Q: What does ML-r2SCAN give for YPbSbO₆ (P3̄1c)?
A: The ∂Eg/∂p is 37 meV/GPa.

Q: What does ML-r²SCAN+rVV10 give for Si₁₈H₁₇Br₂NO₅ (P1)?
A: The ∂Eg/∂p is -117 meV/GPa.

Task: estimate the ML-r2SCAN result for BiCrO₄F (P2₁/c).
Answer: ∂Eg/∂p -67 meV/GPa

Q: What does ML-r2SCAN give for CaLaGa₃S₇ (P2₁)?
A: The ∂Eg/∂p is -16 meV/GPa.